Estimates, from a fitted model

For each compound: ML-estimated volume per atom [Å³ per atom]; ML-estimated Debye temperature [K]; ML-estimated thermal conductivity κ [W/mK]
SrSLi4 = 22.6 325 32.4
BaInPt4 (F-43m) = 19.37 213 13.2
Tb₃Te₂ = 28.4 191 3.68
Ba₃CS = 32.8 169 0.84
KTa₂Nb₄Tl₃O₁₇ = 14.67 338 1.25
NaB₆Cr₄Br₆O₈ = 18.10 262 3.59
SnC8Cl4O2 = 19.31 186 2.17
Co3AgP3H2S12 (C2/c) = 19.36 249 1.75
Si₀.₉₇Ge₀.₀₃ = 20.2 605 48.5
CuIn₂Se₄ = 25.9 197 2.47
Al2Ca2H2SiO8 = 10.86 605 2.40
KBiGe4S4N4 = 19.31 283 1.99
TlSe2PH10C4Br6 = 18.28 142 0.88
Na₅Si₂Ge₂PO₁₃ = 12.97 464 1.85
YCa₂ = 39.4 231 18.9
LiDyP₂H₄O₉ = 10.25 436 1.29
TiGdRh = 20.0 205 7.9
MgPbCl6 = 26.0 180 0.78
PrTaSe4 = 25.0 197 0.94
Br₄N₅ = 24.8 125 1.70
HfAg₂ = 18.25 249 29.9
ZrMn₂S₄N₄ = 17.94 323 3.96
Na₂MgF₄ = 12.02 498 4.94
monoclinic Li₂B₇K₅O₁₄ (P2₁/c) = 12.46 413 2.12
rhombohedral PdBr₃ (R3̄) = 27.2 145 1.63
monoclinic RbFeBP₂HO₉ (P2₁/c) = 12.17 442 2.92
monoclinic CsI₂Br₅O₆F₄ (P2₁/c) = 21.1 155 0.67
Tm₃NiGeS₇ = 19.59 299 1.27
AuInO₂ = 14.58 276 10.5
K₂H₂₇P₃N₈ = 10.63 305 1.76
Sr₅Si₁₀Rh₁₄ = 16.54 426 28.2
monoclinic PtBr₂ (platinous bromide) (C2/c) = 27.1 121 3.59